Neural-network predictions for possibly hypothetical materials (not first-principles results)

ML-r²SCAN gives Y4Hf7Mg28BW8 in Imm2 a solar absorptivity of the opaque material of 38.0 %.
ML-r²SCAN gives EuAg4Sb2 in R-3m a solar absorptivity of the opaque material of 54.7 %.
ML-r²SCAN gives LaRu2RhGa4 in R-3m a solar absorptivity of the opaque material of 45.6 %.
ML-r²SCAN predicts that CaPdZrNb2 in Imm2 has a solar absorptivity of the opaque material of 39.0 %.